Estimated by a model fitted to DFT

| compound | symmetry | case | theory | remark | result |
|---|---|---|---|---|---|
| monoclinic HfO2 | - | substitutional W on the Hf sublattice beside substitutional B on the Hf sublattice | surrogate HSE06 | - | binding energy (positive if they attract) (Fermi level at the host's own trapped hole's level) 0.04 eV |
| hexagonal La2O3 | - | Nb substituting for La in the first coordination shell of the C_La substitutional defect | ML-predicted HSE06 | - | binding energy (positive if they attract) (C_La(+2) + Nb_La(+2) → C_La–Nb_La(+4)) 0.49 eV |
| germanium | - | Ni at an interstitial site adjacent to the O interstitial | estimated HSE06 | - | energy gain upon Ni_i(0) + O_i(0) → Ni_i–O_i(0) 0.37 eV |
| sapphire (Al2O3) | - | Mn on Al's site next to Si on O's site | ML-estimated HSE06 | shallow levels aren't counted | thermodynamic charge transition level (+2/+1) from the valence band 3.1 eV |
| bulk 2H-WS2 | - | complex of a titanium atom occupying a tungsten site and a V_S vacancy | ML-predicted HSE06 | shallow levels aren't counted | -1/-2 ionization level above the VBM 0.74 eV |
| Hf0.5Zr0.5O2 in hafnia's polar orthorhombic form, with Hf and Zr in alternate (001) planes | - | interstitial Si atom, q = 0 | ML-estimated HSE06 | - | migration barrier 1.26 eV |
| cubic Y2O3 | Ia-3 | Mn at an interstitial site directly beside Na occupying one Y site | ML-estimated HSE06 | shallow levels aren't counted | position of the +3/+2 level above the VBM 0.07 eV |
| wurtzite GaN | - | complex of carbon at a gallium site and tellurium at a nitrogen site | surrogate HSE06 | shallow levels aren't counted | transition level above valence band (+1/0) 3.07 eV |
| zircon-type HfSiO4 | - | complex of a Ni_Hf substitution and a K_i interstitial | ML-HSE06 | shallow levels aren't counted | ε(-1/-2) referenced to the valence band edge 5.74 eV |
| beta-Ga2O3 | C2/m | C_Ga substitutional defect and Ca at a site normally held by Ga on neighbouring sites | estimated HSE06 | - | binding energy (positive if they attract) (C_Ga(+1) + Ca_Ga(+1) → C_Ga–Ca_Ga(+2)) 1.15 eV |
| bixbyite In2O3 | - | interstitial H atom in the +1 charge state | ML-estimated r2SCAN | - | rate-limiting migration barrier 0.87 eV |
| SiGe, ordered as zinc blende (the real alloy is random) | - | first-neighbour pair formed by the Ni-on-Si substitution and Sb occupying one Si site | estimated HSE06 | - | binding energy of the complex formed via Ni_Si(-2) + Sb_Si(+1) → Ni_Si–Sb_Si(-1) 0.52 eV |
| 4H-SiC | - | Bi_C-Sc_Si complex | surrogate HSE06 | shallow levels aren't counted | transition level below conduction band (+1/0) 2.25 eV |
| α-quartz SiO2 | - | interstitial S in the +1 charge state | ML-r2SCAN | - | migration barrier 0.79 eV |
| ZB InP | - | C on P's site next to F on P's site | ML-estimated HSE06 | shallow levels aren't counted | thermodynamic charge transition level (+1/0) from the valence band 1.21 eV |
| alpha-quartz GeO2 | - | Al on the Ge site paired with Si substituting for Ge | ML-predicted HSE06 | - | stabilization energy of the pair in Al_Ge(0) + Si_Ge(0) → Al_Ge–Si_Ge(0) 0.17 eV |
| monoclinic ZrO2 | P21/c | Re on Zr's site next to Sc on Zr's site | ML-estimated HSE06 | - | complex binding energy, Re_Zr(-2) + Sc_Zr(-1) → Re_Zr–Sc_Zr(-3) -0.31 eV |
| silicon | - | Ge_Si substitution next to Sc in place of one Si atom | ML-predicted HSE06 | - | fixed-charge binding energy for Ge_Si(0) + Sc_Si(+1) → Ge_Si–Sc_Si(+1) 0.24 eV |
| BN | F-43m | Ba_B-Zn_B complex | ML-HSE06 | - | binding energy (attraction positive) for Ba_B(+1) + Zn_B(+1) → Ba_B–Zn_B(+2) 0.91 eV |
| rhombohedral LaAlO3 | - | one S atom in place of a host O atom and Br on the O sublattice on neighbouring sites | estimated HSE06 | shallow levels aren't counted | transition level above valence band (+7/+5) 0.39 eV |
| SnO2 | - | Te_O + V_O complex in charge state +2, rutile | ML-r2SCAN | - | rate-limiting migration barrier 2.67 eV |
| wurtzite AlN | - | Ge occupying one Al site directly beside Sb on the Al sublattice | estimated HSE06 | shallow levels aren't counted | depth of the +1/-1 level below the CBM 1.18 eV |
| zinc-blende GaAs | - | Be on Ga's site next to interstitial C | ML-estimated HSE06 | shallow levels aren't counted | transition level above valence band (0/-1) 0.66 eV |
| crystalline InGaZnO4, with Ga and Zn ordered in rows | - | La at a site normally held by In directly beside Al at a site normally held by Ga | surrogate HSE06 | - | binding energy evaluated at mid-gap 0.03 eV |